Estimated by a model fitted to DFT

diamond cubic elemental silicon, pair made of substitutional palladium and a chlorine interstitial defect by ML-predicted HSE06 hybrid DFT (remark: shallow levels aren't counted) → (−/0) defect level above the top of the valence band 0.98 eV
ordered Hf₀.₅Zr₀.₅O₂ in Pc, pair made of tantalum incorporated on the zirconium sublattice and an oxygen vacancy, long-range-ordered alloy by ML-estimated HSE06 hybrid DFT (remark: shallow levels aren't counted) → (2−/−) defect level above the top of the valence band 5.03 eV